{"compound": "Cs1 Rh3 S5", "space_group": "C2/m", "method": "ML-r²SCAN", "CBM effective mass [m_e]": 1.60}
{"compound": "K2NpBiSe4", "space_group": "P2/m", "method": "ML-r2SCAN+rVV10", "CBM effective mass [m_e]": 0.34}
{"compound": "Br6 Cl1 I4 Li9 Ra1", "space_group": "Cmc2_1", "method": "ML-r2SCAN+rVV10", "CBM effective mass [m_e]": 0.42}
{"compound": "Cs2 Gd2 S3 Se1", "space_group": "P3m1", "method": "ML-r2SCAN+rVV10", "CBM effective mass [m_e]": 0.57}
{"compound": "Cl5 F1 Rb2 Ti1", "space_group": "I4mm", "method": "ML-r2SCAN+rVV10", "CBM effective mass [m_e]": 3.6}
{"compound": "CsRb2CrH6", "space_group": "Amm2", "method": "ML-r²SCAN", "CBM effective mass [m_e]": 1.05}
{"compound": "C4H16Mn2N2O14P2", "space_group": "P21/c", "method": "ML-r2SCAN+U+rVV10", "CBM effective mass [m_e]": 11.2}
{"compound": "Rb4Ca3Ti3Pb2O13", "space_group": "R3m", "method": "ML-r²SCAN", "CBM effective mass [m_e]": 2.07}
{"compound": "C5H10N2O2", "space_group": "P21/c", "method": "ML-r2SCAN+rVV10", "CBM effective mass [m_e]": 5.0}
{"compound": "TaRbO3", "space_group": "Cm", "method": "ML-r2SCAN+U", "CBM effective mass [m_e]": 1.09}
{"compound": "PdAuCl6", "space_group": "P-1", "method": "ML-r²SCAN", "CBM effective mass [m_e]": 4.1}
{"compound": "Br2 Cl1 Se12 Th3 V3", "space_group": "P-1", "method": "ML-r²SCAN", "CBM effective mass [m_e]": 6.8}
{"compound": "Hg1 Mg3 S4", "space_group": "I-42m", "method": "ML-r2SCAN+rVV10", "CBM effective mass [m_e]": 0.28}
{"compound": "Rb1 S1 Si1 Te2 Tl1", "space_group": "C2/m", "method": "ML-r2SCAN+rVV10", "CBM effective mass [m_e]": 0.82}
{"compound": "Fe4 O1 Te3", "space_group": "Cc", "method": "ML-r2SCAN+rVV10", "CBM effective mass [m_e]": 3.1}
{"compound": "Au1 K1 S5", "space_group": "Ibam", "method": "ML-r2SCAN+rVV10, without spin-orbit coupling, over all directions", "CBM effective mass [m_e]": 1.09}